## potassium tungsten oxide (K$_5$WO$_6$) (C2/m)
ML-r2SCAN results
theoretical density: 3.84 g/cm^3

## NiSO$_2$ (P1)
ML-r2SCAN+U results
total magnon bandwidth W$_{mag}$: 35 meV

## Al$_7$Ge$_{13}$Si$_4$Te$_8$ (P3m1)
ML-r2SCAN+rVV10 results
stiffness coefficient c$_{11}$: 111 GPa

## CrNiRuGa (F-43m)
ML-r2SCAN results
spin polarisation P(E$_F$): 89 %